PbTe2 in P-3m1 was studied in ML-r2SCAN, where its Drude plasma frequency equals 5.96 eV.

Within ML-r2SCAN, AuCuMnP in P321, #150 is found to have a Drude plasma frequency of 2.38 eV.

Within ML-r2SCAN, Fe$_{5}$Ir$_{6}$W in Immm, #71 is found to have a Drude plasma frequency of 3.22 eV.

Within ML-r2SCAN, In$_{6}$LaPt in P4/mmm, #123 is found to have a Drude plasma frequency of 4.33 eV.

Within ML-r2SCAN, Fe$_{6}$Ga$_{2}$Ni in Immm, #71 is found to have a Drude plasma frequency of 4.78 eV.

Ir$_{3}$Pr$_{3}$Sb$_{4}$ in I-43d, #220 was studied in ML-r2SCAN, where its Drude plasma frequency equals 2.01 eV.

Within ML-r2SCAN, Ca4Fe9O17 in C2 is found to have a Drude plasma frequency of 0.92 eV.

AuGe$_{3}$La$_{3}$ in Imm2, #44 was studied in ML-r2SCAN, where its Drude plasma frequency equals 1.98 eV.

Sr3Ca2YAg3Ir3 in P4mm was studied in ML-r2SCAN, where its Drude plasma frequency equals 3.64 eV.

Within ML-r2SCAN, In$_{5}$Mg$_{2}$ScY$_{4}$Zn$_{5}$ in Pm, #6 is found to have a Drude plasma frequency of 3.08 eV.

Al$_{3}$AuZr$_{12}$ in P4/mmm, #123 was studied in ML-r2SCAN, where its Drude plasma frequency equals 2.98 eV.

Ca$_{3}$NZn$_{2}$ in P4$_{1}$32, #213 was studied in ML-r2SCAN, where its Drude plasma frequency equals 2.24 eV.